ML-HSE06 hybrid DFT gives the yttrium iron cobalt antimonide Y8FeCo7Sb8 [F-43m] an estimated band gap of 0.00 eV. ML-r2SCAN+rVV10 predicts that K(110) on CoSi2(111) (remark: this method failed a lab check) has a separation work of 1.44 J m-2. ML-r2SCAN meta-GGA gives the In–Ga antisite pair in intermetallic ZnIn2Ga9 [P4/mmm] (charge: 0) a defect formation energy E_form of a closely spaced antisite pair of -0.11 eV. ML-r2SCAN+rVV10 predicts that cubic RhSi(100) deposited on orthorhombic SiS2(010), coincidence cell 3 (remark: this method failed a lab check) has an ideal work of separation (W_sep) of 0.38 J m-2.